Surrogate-model predictions

crystal; method; remark; W_sep [J m-2]
LaSF(001) (P4/nmm) deposited on CaSnO₃(010) (Pnma); ML-estimated r²SCAN+rVV10; -; 1.33
Pd₇Se₄(010) (P2₁2₁2) deposited on TiSi₂(001) (Cmcm); ML-estimated r²SCAN+rVV10; -; 2.78
RuB₂(001) (Pmmn) deposited on LiTl(111) (Pm3̄m); ML-estimated r²SCAN+rVV10; -; 2.37
Os(101̄0) (P6₃/mmc) deposited on YSi₂(001) (I4₁/amd); ML-estimated r²SCAN+rVV10; -; 4.7
Mo₂N(001) (I4₁/amd) deposited on CoSn(101̄0) (P6/mmm); ML-estimated r²SCAN+rVV10; -; 2.91
Ni₃S₂(101̄1) (R32) deposited on BaTiO₃(110) (P4mm); ML-estimated r²SCAN+rVV10; this method failed a lab check: work of separation; 1.1
MoGe₂(101) (Pnma) deposited on Li₃Sb(100) (Fm3̄m); ML-estimated r²SCAN+rVV10; this method failed a lab check: work of separation; 1.57
LiF(110) (rock salt structure)–Zn(0001) interface; ML-estimated r²SCAN+rVV10; this method failed a lab check: a work of adhesion's change between two substrates; 0.45
Pm-3n Nb3Pt(100) on F-43m SiC(110); ML-estimated r²SCAN+rVV10; this method failed a lab check: work of separation; 3.98
SiS₂(010) (Ibam) deposited on BaWO₄(001) (I4₁/a); ML-estimated r²SCAN+rVV10; -; 0.35
Cs₂PbCl₆(110) (Fm3̄m) deposited on LiCl(100) (Fm3̄m); ML-estimated r²SCAN+rVV10; -; 0.21
Si(100) (Fd3̄m) deposited on Sr₂In₂O₅(100) (Ima2); ML-estimated r²SCAN+rVV10; -; 3.05
ZnSnSb₂(100) (I4̄2d) deposited on CdSnAs₂(100) (I4̄2d); ML-estimated r²SCAN+rVV10; -; 1.44
KHoS₂(0001) (R3̄m) deposited on BiOI(001) (P4/nmm); ML-estimated r²SCAN+rVV10; -; 0.24
Pt₂Ge₃(100) (Pnma) deposited on Al₂TiO₅(010) (Cmcm); ML-estimated r²SCAN+rVV10; this method failed a lab check: work of separation; 0.89
I4/mmm ZrAl3(001) on Fm-3m Ca(110); ML-estimated r²SCAN+rVV10; -; 1.65
CoAl(100) (Pm3̄m) deposited on NbAu₂(112̄0) (P6/mmm); ML-estimated r²SCAN+rVV10; -; 5.27
Pnma Ru2Si(001) on Fm-3m Ac(111); ML-estimated r²SCAN+rVV10; -; 3.28
YNi₂(100) (Fd3̄m) deposited on Na(110) (Im3̄m); ML-estimated r²SCAN+rVV10; -; 1.2
P63/mmc LiO(10-10) on Pnma Ca2Ge(001); ML-estimated r²SCAN+rVV10; -; 2.53
Ti(0001) (P6₃/mmc) deposited on InAs(100) (F4̄3m); ML-estimated r²SCAN+rVV10; this method failed a lab check: work of separation; 2.87
FePt(001) (P4/mmm) deposited on CrB₄(100) (Pnnm); ML-estimated r²SCAN+rVV10; -; 6.54
W(100) (Im3̄m) deposited on BeSe(100) (F4̄3m); ML-estimated r²SCAN+rVV10; this method failed a lab check: work of separation; 2.71
Sm(0001) (P6₃/mmc) deposited on Cr₅B₃(101) (I4/mcm); ML-estimated r²SCAN+rVV10; -; 3.92